Output of a DFT surrogate (not simulated directly)

ML-r2SCAN with HSE06 band edges gives the interface between Sc5Sn3 and 6H-SiC(000-1) (remark: this method failed a lab check) an n-type barrier height of 0.80 eV.
ML-r2SCAN with HSE06 band edges gives NbIr3 on GaAs(001) (remark: this method failed a lab check) an n-type barrier height of 0.58 eV.